Estimated by a model fitted to DFT

- La2O3 [P-3m1], Li hopping via vacancies, hexagonal, on La's site, paired with a vacancy of La, charge -5: estimated r2SCAN hopping barrier for long-range diffusion 1.16 eV
- wurtzite GaN, first-neighbour pair formed by an interstitial O atom and a single Fe interstitial: ML-HSE06 (remark: shallow levels aren't counted) transition level above valence band (+1/0) 2.2 eV
- 3C-SiC [F-43m], single P atom replacing Si next to substitutional Ge on the Si site: surrogate HSE06 binding energy (positive if they attract) (Fermi level at the valence band's top) -0.01 eV
- α-Al2O3, Ca on Al's site next to Cd on Al's site: ML-predicted HSE06 pair binding energy (Ca_Al(-1) + Cd_Al(-1) → Ca_Al–Cd_Al(-2)) -0.43 eV
- In0.5Ga0.5As, with In and Ga in alternate (001) planes (the real alloy is mostly random), 1NN complex of Sc on the Ga sublattice with the W_In substitutional defect: surrogate HSE06 (remark: shallow levels aren't counted) E_C − ε(+2/+1) 0.4 eV
- rutile SnO2 [P42/mnm], W on Sn's site next to Zn on Sn's site: ML-predicted HSE06 pair binding energy (W_Sn(+2) + Zn_Sn(0) → W_Sn–Zn_Sn(+2)) 0.64 eV
- WC-type TaN, Sn_N bound to a nearest-neighbour N vacancy: ML-estimated r2SCAN activation energy for migration 5.51 eV
- rutile GeO2 [P42/mnm], Be at an interstitial site with the Ge vacancy as its nearest neighbour: ML-estimated HSE06 binding energy of the pair in charge state -2 5.26 eV
- InGaZnO4 [P2/m], La atom occupying a Ga site paired with Zr substituting for In, an ordered alloy: ML-estimated HSE06 energy gain upon La_Ga(0) + Zr_In(+1) → La_Ga–Zr_In(+1) 0.16 eV
- o-HfO2 [Pca21], Lu substituting for Hf with interstitial Cr as its nearest neighbour: estimated HSE06 association energy for Lu_Hf(-1) + Cr_i(0) → Lu_Hf–Cr_i(-1) 0.2 eV
- Ge-I, F on the Ge site paired with an O atom at an interstitial site: surrogate HSE06 (remark: shallow levels aren't counted) E(0/-1) − E_VBM 0.56 eV
- alpha-quartz SiO2 [P3221], substitutional aluminum on the silicon sublattice paired with nitrogen in place of one oxygen atom: ML-predicted HSE06 (remark: shallow levels aren't counted) ε(0/-1) − E_V 3.03 eV
- rhombohedral LaAlO3, interstitial C next to Ca on the La sublattice: ML-predicted HSE06 binding energy (positive if they attract) (Ca_La(-1) + C_i(-2) → Ca_La–C_i(-3)) -0.08 eV
- wurtzite AlN, Br_N-P_N complex: surrogate HSE06 (remark: shallow levels aren't counted) energy of the +3/+2 transition below the conduction band bottom 5.41 eV
- rutile TiO2, In_i, q = +1: ML-HSE06 activation energy for migration 1.12 eV
- BeO [P63mc], gold migration by the interstitial mechanism, wurtzite, charge -1: ML-predicted HSE06 hopping barrier for long-range diffusion 0.96 eV
- CdTe, Sb interstitial in charge state 0, zinc-blende: ML-predicted r2SCAN migration barrier 0.53 eV
- ZrO2 [P21/c], Fe_Zr-V_Zr pair in charge state -5, monoclinic: ML-HSE06 rate-limiting migration barrier 2.28 eV
- h-BN [P63/mmc], Sc on B's site next to W on B's site: ML-predicted HSE06 defect-pair binding energy for Sc_B(0) + W_B(-1) → Sc_B–W_B(-1) 1.11 eV
- β-Ga2O3, P on Ga's site next to Sn on Ga's site: ML-estimated HSE06 energy gain upon P_Ga(+2) + Sn_Ga(+1) → P_Ga–Sn_Ga(+3) -0.62 eV
- 2H-WSe2, Zn at a W site beside Ga replacing a W atom: ML-predicted HSE06 (remark: shallow levels aren't counted) +1/0 charge-state transition energy above the VBM 0.01 eV
- c-In2O3, 1NN complex of Be at a site normally held by In with Li at an interstitial site: ML-estimated HSE06 Fermi-level-dependent binding energy at mid-gap 0.98 eV
- rock-salt MgO, nearest-neighbour pair of Sc on the Mg sublattice and the Ca_Mg substitutional defect: ML-HSE06 binding energy of the neutral pair 0.05 eV
- WS2 [P63/mmc], I migration by the interstitial mechanism, bulk 2H, charge +1: ML-estimated r2SCAN kinetic barrier to long-range diffusion 0.89 eV